Surrogate-model predictions (not simulated directly)

With ML-r2SCAN, we obtain for the amorphous HfO2/crystalline Nb3RuN4 interface, with 7 O/nm² at the interface (remark: a learned potential made the glass; this method failed a lab check) an effective workfunction Φ_eff of 5.4 eV. With ML-r²SCAN+rVV10, we obtain for amorphous Ti66Bi34 oxide (remark: a learned potential made the glass) a formation energy relative to the pure elements of -2.7 eV atom⁻¹. With ML-r²SCAN+rVV10 with HSE06 band edges, we obtain for Ir(111)/LiCl(110) an n-type barrier height of 4.4 eV. Calculations on the (110) surface of Li6MgO4 (space group P42/nmc) with ML-r2SCAN yield a surface formation energy of 0.9 J m-2. Calculations on Y7AlW8O32 (space group Fmmm) with ML-HSE06 yield a predicted energy gap of 1.3 eV. Calculations on interstitial Sb in Ba5Sb2O2 (space group C2/m) with ML-HSE06 (remark: further charges may be stable) yield a (0/+1) thermodynamic transition level above the valence band edge of 0.6 eV. Calculations on Ir(001)/Y2Si2O7(111) with ML-r²SCAN+rVV10 with HSE06 band edges yield an n-type barrier height of 3.0 eV. With ML-r²SCAN+rVV10, we obtain for non-crystalline Ge35.2Lu3.9O30.5N30.5 (remark: a learned potential made the glass) a density ρ of 5.2 g cm⁻³.